formula; symmetry; case; theory; surface energy [J/m2]
GdSiS3; P21/c; (013) surface; ML-DFT (r2SCAN); 0.47
Ba12HfGeTe8S12; P-3; (10-10) surface; ML-r²SCAN+rVV10; 0.49